Estimated by a model fitted to DFT

formula & method & remark & result \\
\hline
L12 VRh$_3$(110)/orthorhombic LaFeO$_3$(100) stack & ML-r2SCAN+rVV10 & this method failed a lab check: work of separation & work of separation per unit area 2.78 J m⁻² \\
cubic FeNi$_3$(100)/orthorhombic Cs$_2$S$_3$(010) stack & ML-r2SCAN+rVV10 & this method failed a lab check: work of separation & work of separation per unit area 1.08 J m⁻² \\
tetragonal MoSi$_2$(001)/rhombohedral Ti$_5$Al$_2$C$_3$(0001) stack & ML-r2SCAN+rVV10 & - & work of separation per unit area 4.61 J m⁻² \\
δ-Ni$_2$Si(001)/fcc Pd(100) stack & ML-r2SCAN+rVV10 & - & work of separation per unit area 4.3 J m⁻² \\
CoAl(110)–Ca-terminated CaZrO$_3$(010) interface & ML-r2SCAN+rVV10 & this method failed a lab check: a work of adhesion's change between two substrates & interface separation energy 1.01 J m⁻² \\
fcc Rh(111)/cubic PdCu$_3$(111) stack & ML-r2SCAN+rVV10 & - & work of separation per unit area 4.29 J m⁻² \\
cubic TbHg(100)/hexagonal Cd(0001) stack & ML-r2SCAN+rVV10 & - & work of separation per unit area 1.88 J m⁻² \\
Fm-3m Pt(100) on Fddd Ag2SO4(111) & ML-r2SCAN+rVV10 & this method failed a lab check: work of separation & work of separation per unit area 1.43 J m⁻² \\
tetragonal LaOBr(001)/tetragonal CuGaTe$_2$(110) stack & ML-r2SCAN+rVV10 & - & work of separation per unit area 0.21 J m⁻² \\
hexagonal Cd(0001)/tetragonal CoSn$_2$(101) stack & ML-r2SCAN+rVV10 & - & work of separation per unit area 0.99 J m⁻² \\
Cmcm YSi(010) on Cmcm YGe(001) & ML-r2SCAN+rVV10 & - & work of separation per unit area 1.76 J m⁻² \\
hexagonal Tm(10$\bar{1}$1)/hexagonal InN(0001)A stack & ML-r2SCAN+rVV10 & this method failed a lab check: work of separation & work of separation per unit area 3.88 J m⁻² \\
R-3m B13C2(01-15) on Pm-3m ScAl3(100) & ML-r2SCAN+rVV10 & - & work of separation per unit area 3.32 J m⁻² \\
cubic AlAs(100)/tetragonal AlInAs$_2$(100) [zincblende (110)] stack & ML-r2SCAN+rVV10 & - & work of separation per unit area 1.16 J m⁻² \\
columbite CaNb$_2$O$_6$(010)/monoclinic BiVO$_4$(010) stack & ML-r2SCAN+rVV10 & - & work of separation per unit area 1.61 J m⁻² \\
MAX-phase Ti$_2$AlN(0001)/hexagonal Ta$_3$AlC$_2$(0001) stack & ML-r2SCAN+rVV10 & - & work of separation per unit area 5.78 J m⁻² \\
rhombohedral Bi(0001)/α-Mg$_3$Sb$_2$(10$\bar{1}$1) stack & ML-r2SCAN+rVV10 & this method failed a lab check: work of separation & work of separation per unit area 0.46 J m⁻² \\
NiAs-type RhTe(10$\bar{1}$0)/hexagonal VB$_2$(10$\bar{1}$1) stack & ML-r2SCAN+rVV10 & - & work of separation per unit area 1.57 J m⁻² \\
tetragonal HfO$_2$(001)/rhombohedral Sb$_2$TeSe$_2$(0001) stack & ML-r2SCAN+rVV10 & - & work of separation per unit area 0.3 J m⁻² \\
tetragonal CoPt(100)/cubic TmMg(100) stack & ML-r2SCAN+rVV10 & - & work of separation per unit area 4.8 J m⁻² \\
orthorhombic Ru$_4$Si$_3$(010)/hexagonal WC(11$\bar{2}$0) stack & ML-r2SCAN+rVV10 & - & work of separation per unit area 4.04 J m⁻² \\
tetragonal Ti$_3$Ge(110)/tetragonal LiOH(001) stack & ML-r2SCAN+rVV10 & this method failed a lab check: work of separation & work of separation per unit area 0.92 J m⁻² \\
I4/mcm Ni2B(101) on Cmcm SrSn(010) & ML-r2SCAN+rVV10 & - & work of separation per unit area 1.9 J m⁻² \\
bcc W(111)/tetragonal Cs$_2$HgO$_2$(101) stack & ML-r2SCAN+rVV10 & this method failed a lab check: work of separation & work of separation per unit area 1.3 J m⁻² \\